Estimates for ideal, clean interfaces

CoSi (100) (P2_13)/MoP (10-10) (P-6m2) junction by ML-r2SCAN+rVV10 => work of separation per unit area 3.04 J/m^2
YH2 (111) (Fm-3m)/YPt2 (100) (Fd-3m) junction by ML-r2SCAN+rVV10 => work of separation per unit area 2.2 J/m^2
Y (0001) on top of TiAl-terminated Ti3AlN (001) by ML-r2SCAN+rVV10 (remark: this method has passed no lab check, and failed one on pairs that react) => interface separation energy 2.49 J/m^2
Pt (100) (Fm-3m)/PdF4 (010) (Fdd2) junction by ML-r2SCAN+rVV10 (remark: this method failed a lab check: work of separation) => work of separation per unit area 1.97 J/m^2